a-B₀.₅₂Ge₀.₃Si₀.₁₈O₁.₇₄; ML-r2SCAN with HSE06's shift (remark: a learned potential made the glass; this method failed a lab check); estimated Tauc gap 6.2 eV
La₄Mg₈Al₃Rh₃Au₂ (space group P-4m2); ML-r2SCAN meta-GGA; plasma frequency 3.3 eV
a-Ga₅₉Ge₂₄S₁₀Se₇; ML-r2SCAN+rVV10 (remark: a learned potential made the glass); density 5.1 g/cm³
Al₀.₃₇₅Ga₀.₆₂₅N/Mg₀.₃₇₅Zn₀.₆₂₅O heterostructure, (0001) orientation, at the in-plane lattice constant of AlN; ML-HSE06+SOC (remark: this method failed a lab check); electron barrier from the first layer into the second -0.4 eV
Pm-3m KMgF3(100) on F-43m BeS(110); ML-r2SCAN+rVV10 (remark: this method failed a lab check); work of separation 0.4 J/m²
Ca2ZrTiO6 (space group I4/m), (100) surface, from the bulk band edges; ML-r2SCAN meta-GGA; ionization potential 6.6 eV
ZrAgInGa (space group Pmmm), (011) facet; ML-r2SCAN meta-GGA; work function 4.1 eV
Si₀.₁₈₇₅Ge₀.₈₁₂₅/Si₀.₂₁₈₇₅Ge₀.₆₅₆₂₅Sn₀.₁₂₅ heterostructure, (001) orientation, at the in-plane lattice constant of Si₀.₇₅Ge₀.₂₅; ML-HSE06+SOC (remark: this method failed a lab check); hole barrier from the first layer into the second -0.3 eV
a-La₀.₆Al₀.₁₇Hf₀.₁₇Sc₀.₀₆O₁.₅₈₅; ML-r2SCAN+rVV10 (remark: a learned potential made the glass); formation energy -3.7 eV/atom
Cs2TaCl4F2 (space group C2/m); ML-HSE06 hybrid DFT; estimated band gap 2.5 eV
DyHfTaN₄ (space group P-31m); ML-r2SCAN meta-GGA (remark: 4f levels left out); estimated band gap 0.9 eV
BaWO4 (space group I41/a), at 300 K; ML-r2SCAN meta-GGA; isotopically pure lattice thermal conductivity 2.5 W/(m K)
PtAgZn₂ (space group I4/mmm); ML-r2SCAN meta-GGA; shear modulus 40 GPa
Hg₃ZnS₄ (space group P-43m), La replacing Hg (La_Hg), in the growth limit that most favours this defect; ML-r2SCAN+rVV10 with HSE06 band edges (remark: further charges may be stable); formation energy with Fermi level in mid gap 0.8 eV
a-Ge₃₆S₆Te₅₈; ML-r2SCAN+rVV10 (remark: a learned potential made the glass); formation energy 0.0 eV/atom
Zr₃Rh (space group Pm-3n); ML-r2SCAN meta-GGA (remark: without LO-TO splitting); highest zone-center phonon frequency 202 cm⁻¹